Properties predicted by machine learning for real and hypothetical materials.

1. SrCaGeS4 in P21/m, No. 11: ML-r²SCAN+rVV10 electron effective mass 0.8 m_e
2. InVI2F in P4/mmm, No. 123: ML-r²SCAN+U electron effective mass 0.4 m_e